Machine-learning estimates, not calculations

ML-predicted HSE06 predicts that a complex of substitutional Cd on the Ga site and an interstitial K atom in wurtzite GaN in P63mc has a pairing energy for EF = Ev + Eg/2 (energy cost of separating the pair) of 0.64 eV.